crystal; symmetry; theory; remark; result
crystalline Hf3MoC4 on amorphous HfSiO4; -; ML-r2SCAN meta-GGA; "a learned potential made the glass; this method failed a lab check"; EWF 4.37 eV
P42/mnm TiO2(100) on P-3m1 CaMg2As2(10-11); -; ML-r2SCAN+rVV10 with HSE06 band edges; -; valence band offset Ev(film) − Ev(substrate) -3.09 eV
non-crystalline SiO2-MgO-Y2O3 (molar ratio 66.3:26.7:7); -; an ML model of a learned potential; -; ρ_mass 2.82 g/cm^3
PdTiS4; No. 9; ML-r2SCAN meta-GGA; -; ħω_p 0.33 eV